Estimates, from a fitted model

For each compound: ML-estimated forbidden gap [eV]; ML-estimated Debye temperature [K]; ML-estimated volume per atom [Å^3]
lanthanum vanadium oxide (La5V2O12) = 1.62 378 15.03
Te0.99S0.01 = 0.37 151 34.1
TlGaGeS4 = 2.71 212 25.1
Pr2SeO6 = 4.24 382 13.92
Fe0.75Al3.25GeO7 = 3.61 663 10.84
Ce3AsSe5Br2 = 1.74 203 27.5
Ge2NF5 = 5.63 298 13.81
P3H5C1.88SeN4Cl4O0.12 = 3.62 207 16.41
Mn0.88Ge0.12S = 2.35 329 18.87
Cs1.4Rb0.6NaErCl6 = 6.79 185 30.9
NaAsSeS = 1.95 202 24.5
Cd0.75In2.1Ag0.2SeTe3 = 1.03 166 32.9
BiLaSe3 = 0.43 197 28.0
cobalt iron fluoride (Co0.25Fe0.75F2) = 5.17 422 11.96
LaMnP0.9Nb0.1O = 0.90 300 17.60
SrH5PO6 = 7.01 392 10.05
K3Bi2AsS11 = 1.80 193 26.6
GdB3Zn4O10 = 4.20 443 11.14
aluminum chromium oxide (Al1.4Cr0.6O3) = 4.12 869 9.13
NaGeP = 1.25 353 22.0
PRhS = 1.38 504 14.99
SnSe1.84Te0.16 = 1.05 179 26.5
S0.6Se0.4 = 2.24 158 26.2
Hg3Ge(SbSe4)2 = 1.41 154 27.1